| formula | method | remark | density (d) [g/cm3] |
|---|---|---|---|
| amorphous Ge25Gd22Se53 | ML-r2SCAN+rVV10 | a learned potential made the glass | 5.49 |
| Sn$_{30}$Ge$_{34}$Te$_{36}$ glass | ML-r2SCAN+rVV10 | a learned potential made the glass | 5.78 |